Hf7SiO16 in P1, (01-1) surface by ML-r2SCAN+rVV10 => surface energy per unit area 1.56 J m⁻²
CsW3S2O6 in #5, (101) surface plane, from the bulk band edges by ML-HSE06 hybrid DFT => VBM depth below vacuum 5.30 eV
NbTiN2 in R-3m, neutral N vacancy, N-rich by ML-r2SCAN meta-GGA => formation enthalpy 2.25 eV
Cs12Hg12GaSb11Se36 in #8 by ML-HSEsol => E_f -0.63 eV/atom
MgHgZn2S4 in #121, (110) surface plane by ML-r2SCAN meta-GGA => surface energy per unit area 0.49 J m⁻²
a-Si-Hf-B-P-O (cation ratio Si:Hf:B:P = 40:28:19:13) by ML-r2SCAN meta-GGA (remark: a learned potential made the glass) => total dielectric constant (electronic + ionic) 6.27
Fe-Sc-Ta-Mo metallic glass (24 at.% Sc, 14 at.% Ta and 12 at.% Mo, balance Fe) by ML-r2SCAN meta-GGA (remark: a learned potential made the glass) => density 7.91 g cm⁻³
KLiPaS3 in #63, (021) surface plane by ML-r2SCAN meta-GGA => VBM depth below vacuum 2.82 eV